Learned estimates of DFT results for possibly hypothetical materials

- GdY3(SbO4)4 [Cm, No. 8]: ML-r2SCAN shifted to the HSE06 gap direct-transition absorption coefficient α(589 nm) 0.0 per μm
- Mg2NaMoO6 [P21/c, No. 14]: ML-r2SCAN shifted to the HSE06 gap direct-transition absorption coefficient α(589 nm) 1.6 per μm
- YMnAlO5 [Pbam]: ML-r2SCAN shifted to the HSE06 gap direct-transition absorption coefficient α(589 nm) 0.0 per μm
- PbGe2O6 [C2/m, No. 12]: ML-r2SCAN shifted to the HSE06 gap direct-transition absorption coefficient α(589 nm) 0.1 per μm
- B26H38P2 [P-1]: ML-r2SCAN+rVV10 shifted to the HSE06 gap direct-transition absorption coefficient α(589 nm) 0.0 per μm
- Cs2Sc2HfSe6 [C2/m, No. 12]: ML-r2SCAN+rVV10 shifted to the HSE06 gap direct-transition absorption coefficient α(589 nm) 0.0 per μm
- NaCaLa3O6 [R-3c, No. 167]: ML-r2SCAN shifted to the HSE06 gap + spin-orbit coupling direct-transition absorption coefficient α(589 nm) 0.0 per μm
- KLi2Fe2O4 [P21/c, No. 14]: ML-r2SCAN+U shifted to the HSE06 gap direct-transition absorption coefficient α(589 nm) 0.0 per μm
- Li3Ni2TaO6 [C2/m, No. 12]: ML-r2SCAN shifted to the HSE06 gap direct-transition absorption coefficient α(589 nm) 0.0 per μm
- CaSr2Bi2 [P-3m1, No. 164]: ML-r2SCAN+rVV10 shifted to the HSE06 gap direct-transition absorption coefficient α(589 nm) 19.2 per μm
- PrV(NO4)2 [C2]: ML-r2SCAN+U shifted to the HSE06 gap direct-transition absorption coefficient α(589 nm) 0.0 per μm
- AcScO3 [Pnma]: ML-r2SCAN shifted to the HSE06 gap direct-transition absorption coefficient α(589 nm) 0.0 per μm